compound; space group; system; method; remark; result
hexagonal K2Zr3Ni9P7; No. 174; -; ML-r²SCAN; -; formation energy -0.84 eV per atom
SrCl2(111) on MgB7(001); -; -; ML-r²SCAN+rVV10 with HSE06 band edges; -; Ev(SrCl2) - Ev(MgB7) -3.10 eV
Mg3ZnO4; Pmmm; Pm on Zn's site, in the growth that favours it most; ML-r²SCAN with HSE06 band edges; further charges may be stable; formation energy with the Fermi level at midgap 1.99 eV
VS2/ML InSe; -; -; ML-r²SCAN+rVV10; -; work per unit area to rigidly separate the interface 0.25 J/m^2
(001) tetragonal Mo5B3 surface; No. 140; -; ML-r²SCAN; -; γ_surf 3.06 J/m^2
BaMg4AlNi3Ir; Pmmn; -; ML-r²SCAN; -; plasma frequency 3.39 eV
orthorhombic Y4Mn4O9; No. 29; -; ML-r²SCAN+U; -; effective mass of holes 4.3 m0
GaAs1−xSbx (x = 0.6875)/InxAl1−xAs (x = 0.125) interface on a (001) ZnSe substrate; -; -; ML-HSE06+SOC; this method failed a lab check; Ec(In0.125Al0.875As) - Ec(GaAs0.3125Sb0.6875) -0.08 eV
amorphous Zr69Hf31 oxynitride with 16% N; -; -; ML-r²SCAN; a learned potential made the glass; static dielectric constant 24.7
tetragonal La3ZnGa2; No. 123; -; ML-r²SCAN; -; plasma frequency 3.38 eV
a-HfO2 covered by largely disordered IrLu; -; -; ML-r²SCAN; a learned potential made the glass; unrelaxed Wad 4.39 J/m^2
FeRh(100) with an AlN(10-10) overlayer; -; -; ML-r²SCAN+rVV10; this method failed a lab check; work per unit area to separate the interface into two free surfaces 2.92 J/m^2